Estimates only: a machine-learned model predicted what each named method would give, and no value below is a calculation or measurement. Some random noise has been added.

The estimated HSE association energy (energy cost of separating the pair) for neutral pair from neutral constituents for a pair made of substitutional antimony and substitutional vanadium in diamond-cubic Ge is about 1.0 eV.
The estimated HSE prediction for the association energy (neutral defects, energy released on pairing) of the bismuth-tantalum pair (Bi(Ge)–Ta(Ge)) in zinc-blende SiGe (long-range-ordered alloy) is 0.40 eV.
Evaluating the binding energy of the added interstitial for one sulfur atom in an interstitial position held at a vacancy decorated with four Te on adjacent substitutional sites in Si (remark: all defects neutral) with estimated HSE gives 0.3 eV.
Based on estimated HSE, the binding energy (positive if they attract) (between neutral defects) for the In_Si–O_i center in zinc-blende Si0.5Ge0.5 (ordered alloy structure) is estimated at about 0.7 eV.
At the estimated HSE level, the overall cluster binding energy (all species neutral, positive when more stable than the fully separated parts) for a monovacancy with one Sb and one Se substituted in its first shell in Si is about 4.8 eV.
Estimated HSE predicts the binding energy (positive if they attract) (between neutral defects) for the Mg_Ge–Pt_i center in diamond-cubic Ge (Fd-3m) to be about 1.7 eV.
The entry for an extra zirconium atom between lattice sites bound to a vacancy with one Mg on neighbouring lattice sites in Si (remark: all defects neutral) records the estimated HSE stepwise interstitial binding energy as 3.0 eV.
According to estimated HSE, the binding energy (positive if they attract) (between neutral defects) for Ni incorporated on the Ge sublattice paired with a S interstitial in zinc-blende Si$_{0.5}$Ge$_{0.5}$ (ordered alloy) equals 1.6 eV.
The pair binding energy for neutral defects (energy cost of separating the pair) for a complex of substitutional beryllium and oxygen in an interstitial position (Be_Ge–O_i) in germanium (Ge), according to estimated HSE, is 1.20 eV.
Result for the Br–Zn complex (BrGe–ZnGe) in Ge, estimated HSE level, binding energy E_b (neutral defects, energy cost of separating the pair): 1.76 eV.
With estimated HSE, the binding energy (neutral pair from neutral constituents, positive means attraction) for the Zr$_{\mathrm{i}}$-Cr$_{\mathrm{Ge}}$ associate in diamond-cubic Ge (Fd$\bar{3}$m, no. 227) is about 2.6 eV.
The short answer is that the estimated HSE pairing energy for neutral pair from neutral constituents (> 0 is attractive) for the ($\mathrm{Cr_{i}}$–$\mathrm{Au_{i}}$) defect complex in zinc blende Si$_{0.5}$Ge$_{0.5}$ (No. 216, long-range-ordered alloy) is 0.96 eV.
